# Estimates from a network trained on simulations for known or invented materials

non-crystalline (HfO<sub>2</sub>)<sub>0.589</sub>(ZrO<sub>2</sub>)<sub>0.223</sub>(TiO<sub>2</sub>)<sub>0.173</sub>(Ta<sub>2</sub>O<sub>5</sub>)<sub>0.015</sub>; ML-r²SCAN (remark: a learned potential made the glass); ε(0): 21.6